Neural-network predictions:

ML-r2SCAN predicts that the (001) surface of BaWO2F4 in P2/c has an ionization energy of 8.4 eV. ML-r²SCAN+rVV10 predicts that the Ge₁₁SiN₁₆(001) surface in Pm has an ionization energy of 6.1 eV. ML-r²SCAN+rVV10 gives the K₃Mg₂Cl₇(101) surface in I4/mmm an ionization energy of 6.7 eV. ML-r²SCAN+rVV10 gives the ZnTa₄O₁₁(112̄0) surface in P6₃22 an ionization energy of 7.7 eV. ML-r2SCAN gives the (310) surface of Y2BaTe4 in Fd-3m an ionization energy of 4.8 eV. ML-r2SCAN gives the KHTe₃(100) surface in P2₁/c an ionization energy of 4.6 eV. ML-r2SCAN predicts that the (001) surface of CrCu2O4 in I-42d has an ionization energy of 6.0 eV. ML-r2SCAN predicts that the dimagnesium silicate(0001) surface in R3̄ has an ionization energy of 5.4 eV. ML-r2SCAN predicts that the SrH₂Te₂O₈(010) surface in P2₁/c has an ionization energy of 7.3 eV. ML-r2SCAN predicts that the Li₂ZnGeSe₂S₂(100) surface in Pmn2₁ has an ionization energy of 6.1 eV. ML-r²SCAN+U+rVV10 gives the cupric nitrate(010) surface in Pmc2₁ an ionization energy of 8.0 eV. ML-r²SCAN+rVV10 gives the In₂Ga₂SiTe₄(120) surface in P4̄ an ionization energy of 5.2 eV. ML-r2SCAN gives the cobalt monoxide(201̄) surface in C2/c an ionization energy of 4.1 eV. ML-r²SCAN+D4 gives the BiPSe₃(010) surface in P2₁/c an ionization energy of 5.7 eV. ML-r²SCAN+rVV10 predicts that the KH₃Br₄(101̄4) surface in R3̄c has an ionization energy of 7.0 eV. ML-r2SCAN predicts that the Mg₂ZnC₆O₁₂(001) surface in C2/m has an ionization energy of 7.2 eV. ML-r2SCAN predicts that the MgCdSe₂(101̄7) surface in R3m has an ionization energy of 6.1 eV. ML-r2SCAN gives the (0001) surface of NaTl3Mo2O8 in P-3m1 an ionization energy of 6.0 eV. ML-r²SCAN+rVV10 predicts that the K₂Sn₂O₃(0001) surface in R3̄m has an ionization energy of 2.8 eV. ML-r²SCAN+D4 gives the Rb₂TlInSe₄(102) surface in I4̄2m an ionization energy of 4.8 eV. ML-r2SCAN gives the BaNd₂Ir₂H₁₂Te(101̄2) surface in P3̄m1 (remark: 4f levels left out) an ionization energy of 5.2 eV. ML-r2SCAN predicts that the HfZr₃Mo₈O₃₂(111̄) surface in C2 has an ionization energy of 8.1 eV. ML-r2SCAN gives the Ca₂ZnBi₂(012) surface in P2₁/c an ionization energy of 3.8 eV. ML-r²SCAN+rVV10 gives the (0001) surface of CrGaP2S6 in P-31c an ionization energy of 6.3 eV. ML-r²SCAN+rVV10 gives the AlBiPd₂C₂O₉(101̄4) surface in R3̄c an ionization energy of 5.9 eV. ML-r2SCAN gives the Ag₂PbSe₃(001) surface in P2₁/c an ionization energy of 4.9 eV. ML-r²SCAN+rVV10 predicts that the NdHgW₂O₈(011) surface in P1̄ (remark: 4f levels left out) has an ionization energy of 7.5 eV. ML-r2SCAN predicts that the Ag₂Ir₂Ru₃S₁₀(101̄) surface in P1 has an ionization energy of 5.1 eV. ML-r2SCAN gives the (001) surface of YAg2PS4 in Pbcm an ionization energy of 5.8 eV. ML-r²SCAN+rVV10 gives the FrSb(101) surface in P2₁2₁2₁ an ionization energy of 2.2 eV. ML-r²SCAN+rVV10 predicts that the (11-20) surface of LaHI2 in R3m has an ionization energy of 6.0 eV. ML-r²SCAN+rVV10 gives the Cs₃HfGa₄F₁₆(001) surface in P1 an ionization energy of 5.0 eV.